Estimated by a model fitted to DFT

[estimated HSE06 hybrid DFT] 4H-SiC, migration of the In_C–V_C pair, -1 charge state: migration barrier = 4.92 eV